Q: What does ML-r2SCAN+rVV10 give for Ti2V2Co in I4/mmm?
A: The bulk modulus is 149 GPa.

Task: estimate the ML-DFT-r2SCAN result for La7Rh3 in P63mc.
Answer: predicted band gap 0.0 eV

Task: estimate the ML-r2SCAN+rVV10 result for melt-quenched amorphous Si₆₁C₁₇N₉H₁₃ (ρ = 2.366 g/cm³) (remark: a learned potential made the glass).
Answer: Young's modulus 135 GPa

Task: estimate the ML-r2SCAN+rVV10 with HSE06 band edges result for Li₂S(110)/InGaAs₂(100) [zincblende (110)].
Answer: valence offset (film less substrate) -2.2 eV

Q: What does ML-GW (G₀W₀@HSE06) give for B₄BaEuS₈ in P-1, #2?
A: The predicted band gap is 3.1 eV.

Q: What does ML-DFT-r2SCAN give for SrNi2RhB in P4/mmm?
A: The plasma frequency is 2.2 eV.

Task: estimate the ML-DFT-r2SCAN result for Sc6Mg2CS in Fm-3m.
Answer: plasma frequency 1.6 eV

Task: estimate the ML-r2SCAN+rVV10 result for Cs₂NpPt₃S₆ in Fmmm, #69 (remark: without LO-TO splitting).
Answer: top optical phonon 363 cm⁻¹

Task: estimate the ML-DFT-HSE06 result for BaGeSe2 in Pmc21.
Answer: predicted band gap 1.3 eV

Q: What does ML-HSE06, on the structure from r2SCAN give for B₂CaHfO₆ in R-3c, #167?
A: The electronic permittivity in HSE06 is 3.0.

Q: What does ML-r2SCAN+U give for Cu₃Fe₈H₂O₁₆ in Cm, #8?
A: The shear modulus is 64 GPa.

Q: What does ML-DFT-r2SCAN give for melt-quenched amorphous W₅₀Mg₁₉Ti₁₅N₁₆ (remark: a learned potential made the glass)?
A: The formation energy is 0.0 eV/atom.

Task: estimate the ML-HSE06 + spin-orbit coupling result for In0.875Ga0.125Sb0.4375P0.5625/AlAs0.0625Sb0.9375 on AlAs(001) (remark: this method failed a lab check).
Answer: hole barrier from the first layer into the second -0.1 eV

Q: What does ML-r2SCAN+rVV10 give for amorphous Ge19Nb8Se51Te22 (remark: a learned potential made the glass)?
A: The formation energy is -0.2 eV/atom.

Q: What does ML-r2SCAN+rVV10 with HSE06 band edges give for Ag₂BaSnS₄(001)/cubic HfO₂(110)?
A: The valence offset (film less substrate) is 2.5 eV.

Task: estimate the ML-HSE06 + spin-orbit coupling result for the InₓGa₁₋ₓAs (x = 0.0625)/InAs interface grown on GaAs(001) (remark: this method failed a lab check).
Answer: electron barrier from the first layer into the second -0.5 eV